These calculated values have been blurred a little, so none is exact.

What does approximate r2SCAN give for the segregation energy normalised per defect of a (10-12) Ru GB with S solute occupying the substitutional site with more free volume? about -0.96 eV.
Turning to the Ru (11-21) grain boundary with C at interstitial site 1, the approximate r2SCAN (VASP, on a learned potential's structure, cutoff ev: 450, grain ang: 14, mesh ang: 32, relaxed ang: 10, semicore: True) segregation energy normalised per defect amounts to -0.83 eV.
If approximate r2SCAN (Ansatz, on a learned potential's structure, coarse mesh) is used for a Σ9(114) grain boundary in W (structure 2) with Cl at both interstitial site 2 and the spacious substitutional site, the resulting segregation energy normalised per defect is -2.6 eV.
Note on a Σ11(113) grain boundary in iridium with phosphorus replacing the host atom at the small-volume site: segregation energy normalised per defect with approximate r2SCAN is -1.5 eV.
Within approximate r2SCAN, the segregation energy normalised per defect for Mo Σ13(510) GB + O_i (site 1) + C_i (site 3) comes to -1.40 eV.
In approximate r2SCAN (Ansatz, on a learned potential's structure, grain ang: 16, mesh ang: 48, relaxed ang: 11), the segregation energy normalised per defect associated with a Σ = 5 (210) boundary in copper containing sulfur in interstitial void 1 is about -1.09 eV.
The value we adopt for the approximate r2SCAN (VASP, on a learned potential's structure, cutoff ev: 450, grain ang: 15, mesh ang: 32, relaxed ang: 10) segregation energy normalised per defect of a Σ3 (112) twin boundary in copper with sulfur replacing the host atom at the spacious site is about -0.2 eV.
For a system consisting of a Σ9(114) grain boundary in W (structure 2) with Cl at both interstitial site 2 and the spacious substitutional site, the approximate r2SCAN (Ansatz, on a learned potential's structure, coarse mesh) segregation energy normalised per defect is -2.5 eV.
Evaluating the segregation energy normalised per defect for a Σ17(530) grain boundary in Cu with C in hole 2 and C for its roomy atom with approximate r2SCAN gives -1.2 eV.
Note that the approximate r2SCAN (Ansatz, relaxing) segregation energy normalised per defect for a Cu Σ3(112) grain boundary with C at interstitial site 1 (2-fold supercell) is -1.05 eV.
With the approximate r2SCAN (Ansatz, on a learned potential's structure, mesh ang: 24, spin orbit: True) functional, the segregation energy normalised per defect for a Σ5(310) grain boundary in Ir with Cl for its roomy atom works out to -2.6 eV.
Checked the approximate r2SCAN segregation energy normalised per defect for Σ9(221) Cu GB + S_Cu (loose site) and got about -0.1 eV.
Note on a Σ11(332) grain boundary in Cu with O in hole 1: segregation energy normalised per defect with approximate r2SCAN is -1.13 eV.
Checked the approximate r2SCAN (Ansatz, on a learned potential's structure, grain ang: 16, mesh ang: 32, relaxed ang: 10) segregation energy normalised per defect for a Σ5 twist (100) grain boundary in W with N in hole 2 and got about -3.49 eV.
